# Estimates from a network trained on simulations for materials that may not exist (not calculations)

When amorphous Hf59Si24Al17 oxynitride with 25% N is calculated with ML-r2SCAN with HSE06's shift (remark: a learned potential made the glass; this method failed a lab check), the estimated optical gap E_opt from Tauc extrapolation is 4.20 eV.
We ran ML-HSE06 hybrid DFT on Zr6IrAu2O3 (P-3m1, #164) and found that its estimated bandgap energy is 0.00 eV.
We ran ML-HSE06 hybrid DFT on NaMo3Se3 (P63/m) and found that its estimated bandgap energy is 0.00 eV.
We ran ML-r2SCAN meta-GGA on the ZrPdAl2(001) surface (P4/mmm, #123) and found that its work function Φ is 4.12 eV.
We ran ML-r2SCAN+rVV10 with HSE06 band edges on orthorhombic CaCl2 (100)/cubic ZnTe (110) and found that its barrier height for holes going from CaCl2 to ZnTe is -3.25 eV.
When Y on the Ba site in double perovskite Ba2ZnMoO6 is calculated with ML-r2SCAN with HSE06 band edges (remark: further charges may be stable), the (0/+1) CTL above the VBM is 3.05 eV.
When SrYIn18Co2Rh2 (P6/mmm, #191) is calculated with ML-r2SCAN meta-GGA, the formation energy per atom is -0.26 eV per atom.
When Hg3SiSe2F6 (P321, #150) is calculated with ML-r2SCAN+rVV10, the formation energy per atom is -2.00 eV per atom.
We ran ML-r2SCAN meta-GGA on gadolinium tritelluride (Cmcm, #63) and found that its bulk modulus B0 is 39.1 GPa.
When the GaN–a-Y0.7Pr0.3O1.5 interface is calculated with ML-r2SCAN with hybrid band edges (remark: a learned potential made the glass; this method failed a lab check; 4f levels left out), the electron barrier height is 1.41 eV.
We ran ML-r2SCAN+U on the (110) surface of MnTcO4 (P2/c) (from the bulk band edges) and found that its E_vac − E_VBM is 6.38 eV.
When the Dy6Zn23(111) surface (Fm-3m, #225) is calculated with ML-r2SCAN meta-GGA, the work function Φ is 3.84 eV.